| Crystal | Functional | Remark | Formation energy [eV/atom] |
|---|---|---|---|
| Ta$_{12.5}$Ti$_{11.2}$Zr$_{7.5}$O$_{68.8}$ glass | ML-r2SCAN+rVV10 | a learned potential made the glass | -3.26 |
| GeTeSe glass (atomic ratio Ge:Te:Se = 41:9:50) | ML-r2SCAN+rVV10 | a learned potential made the glass | -0.13 |
| Hf$_{13.5}$Ta$_{10.9}$Al$_{8.6}$O$_{67.1}$ glass | ML-r2SCAN+rVV10 | a learned potential made the glass | -3.36 |
| In$_{18.6}$Al$_{11.9}$Ga$_{6.7}$Si$_{2.4}$O$_{60.5}$ glass | ML-r2SCAN+rVV10 | a learned potential made the glass | -2.31 |
| amorphous Hf53La27Al20 oxide | ML-r2SCAN+rVV10 | a learned potential made the glass | -3.67 |
| amorphous B90Si10 oxide | ML-r2SCAN+rVV10 | a learned potential made the glass | -2.60 |
| Ti$_{9.3}$Hf$_{9}$Zr$_{8.7}$Al$_{7.6}$O$_{65.4}$ glass | ML-r2SCAN+rVV10 | a learned potential made the glass | -3.49 |
| ZrFeAl glass (atomic ratio Zr:Fe:Al = 49:29:22) | ML-r2SCAN | a learned potential made the glass | -0.09 |
| Sc$_{19.9}$Ta$_{14.4}$O$_{65.8}$ glass | ML-r2SCAN+rVV10 | a learned potential made the glass | -3.45 |
| AgSbS glass (atomic ratio Ag:Sb:S = 9:70:21) | ML-r2SCAN+rVV10 | a learned potential made the glass | 0.03 |
| amorphous Ge81Ni14Ga5 oxide | ML-r2SCAN+rVV10 | a learned potential made the glass | -1.71 |
| NiZrSiB glass (atomic ratio Ni:Zr:Si:B = 44:20:24:12) | ML-r2SCAN | a learned potential made the glass | -0.52 |
| Zn$_{26.6}$Ge$_{8.1}$W$_{5.6}$O$_{59.7}$ glass | ML-r2SCAN+rVV10 | a learned potential made the glass | -1.78 |
| SiN:H glass (24 at.% Si, 17 at.% N and 59 at.% H, mass density 2.175 g cm⁻³) | ML-r2SCAN+rVV10 | a learned potential made the glass | -0.30 |
| amorphous C22N34Si22B22 at 2.426 g/cm³ | ML-r2SCAN+rVV10 | a learned potential made the glass | -0.44 |
| Nb$_{16.6}$Si$_{6.9}$La$_{4.4}$Ti$_{3.4}$O$_{68.7}$ glass | ML-r2SCAN+rVV10 | a learned potential made the glass | -3.06 |
| amorphous Zr76Si16W8 oxide | ML-r2SCAN+rVV10 | a learned potential made the glass | -3.39 |
| Nb$_{24.5}$Y$_{5.7}$O$_{69.8}$ glass | ML-r2SCAN+rVV10 | a learned potential made the glass | -3.04 |
| Ta$_{24.7}$Si$_{7.5}$Sr$_{3.6}$O$_{32.1}$N$_{32.1}$ glass | ML-r2SCAN+rVV10 | a learned potential made the glass | -2.12 |
| FeCoCrB glass (atomic ratio Fe:Co:Cr:B = 33:29:7:31) | ML-r2SCAN | a learned potential made the glass | -0.01 |
| ZrC glass (atomic ratio Zr:C = 54:46, mass density 2.854 g cm⁻³) | ML-r2SCAN+rVV10 | a learned potential made the glass | -0.25 |
| Al$_{31.4}$Si$_{5.9}$Sr$_{2}$O$_{60.8}$ glass | ML-r2SCAN+rVV10 | a learned potential made the glass | -3.19 |
| amorphous Hf61Si25La14 oxynitride with 37% N | ML-r2SCAN+rVV10 | a learned potential made the glass | -2.78 |
| GaTeSe glass (atomic ratio Ga:Te:Se = 38:12:50) | ML-r2SCAN+rVV10 | a learned potential made the glass | -0.50 |